Task: estimate the ML-r²SCAN result for Zr6Mn4Zn5In2 (space group Cm).
Answer: interband ε2 (2 eV) 21.4

Q: What does ML-r2SCAN+rVV10 shifted to the HSE06 gap give for AlSb2H3S12 (space group No. 144)?
A: The predicted onset above band gap is 0.147 eV.

Task: estimate the ML-r²SCAN result for YCa4Pd intermetallic (space group No. 71).
Answer: lowest plasma frequency 1.98 eV

Task: estimate the ML-r²SCAN result for Ti2Sb (titanium antimonide) (space group No. 129).
Answer: lowest plasma frequency 1.62 eV

Task: estimate the ML-r2SCAN+rVV10 with HSE06 band edges result for hexagonal YSi2 (10-10) deposited on BaZrO3 (100), fit 2 (remark: this method failed a lab check).
Answer: hole barrier 3.57 eV

Task: estimate the ML-r²SCAN result for Sr3PbO (strontium lead oxide) (space group No. 194) (300 K).
Answer: frequency below which heat is carried (90%) 162 cm-1

Task: estimate the ML-HSE result for Ge2PbRaSe4 (space group No. 10).
Answer: predicted band gap with spin-orbit coupling 0.58 eV

Task: estimate the ML-r²SCAN result for Ag6Bi4AsSe10 (space group No. 160).
Answer: interband ε2 (1 eV) 6.7

Task: estimate the ML-r2SCAN+U result for OsV2O5 (osmium vanadium oxide) (space group No. 9).
Answer: magnetisation 0.322 T

Task: estimate the ML-r²SCAN result for ordered Ta0.2Nb0.8Ir (space group No. 123).
Answer: daylight through a 10 nm film 14.3 %

Q: What does ML-r²SCAN give for MgRu5Al6 (space group Immm)?
A: The volume is 13.8 Å³/atom.

Task: estimate the ML-r²SCAN result for LaCa2Mn3C6 (lanthanum calcium manganese carbide) (space group No. 38).
Answer: cohesive energy 5.49 eV/atom